Estimated by a model fitted to DFT

When a F atom at an interstitial site next to interstitial Na in monoclinic HfO2 is calculated with ML-HSE06 (remark: shallow levels aren't counted), the ε(+1/0) − E_V is 1.06 eV.
We ran ML-HSE06 on the Pd_Si substitutional defect and substitutional Y on the Si site on neighbouring sites in silicon (remark: shallow levels aren't counted) and found that its E(0/-1) − E_VBM is 0.85 eV.
When the 1NN complex of Zr on the Ga sublattice with the C_Ga substitutional defect in hexagonal GaN is calculated with estimated HSE06 (remark: shallow levels aren't counted), the ε(+2/+1) − E_V is 2.67 eV.
We ran ML-estimated HSE06 on Se on O's site next to a vacancy of O in sapphire (Al2O3) (remark: shallow levels aren't counted) and found that its +4/+3 thermodynamic level (from VBM) is 0.64 eV.
We ran estimated HSE06 on Ni on C's site next to a vacancy of C in 4H-SiC (remark: shallow levels aren't counted) and found that its ε(-1/-2) above the valence band maximum is 2.68 eV.
We ran ML-estimated HSE06 on the Be_Si-P_O complex in α-quartz SiO2 (remark: shallow levels aren't counted) and found that its location of ε(0/-1) above the valence band edge is 3.91 eV.